Estimated by a model fitted to DFT

formula & case & functional & result \\
\hline
monoclinic HfO2 & tungsten atom occupying a hafnium site paired with a chromium atom at an interstitial site & ML-predicted HSE06 & binding energy (positive if they attract) (W_Hf(+2) + Cr_i(+1) → W_Hf–Cr_i(+3)) -0.02 eV \\
β-Ga2O3 & Ti at a Ga site beside P replacing an O atom & ML-predicted HSE06 & binding energy of the pair in charge state -1 -0.14 eV \\